Surrogate-model predictions

Pnma GdScO3(110) on R-3c Ga2O3(01-12); ML-estimated r2SCAN+rVV10; work of separation (WoS) 2.2 J m⁻²
Fd-3m PrMg2(100) on F-43m TbNiSb(100); ML-estimated r2SCAN+rVV10 (remark: this method failed a lab check: work of separation); work of separation (WoS) 2.36 J m⁻²
Ni3P(110) (I-4)/Ru(10-11) (P63/mmc) interface; ML-estimated r2SCAN+rVV10; work of separation (WoS) 3.81 J m⁻²
Mg(0001) (P63/mmc)/Zr3Si(100) (P42/n) interface; ML-estimated r2SCAN+rVV10; work of separation (WoS) 2.05 J m⁻²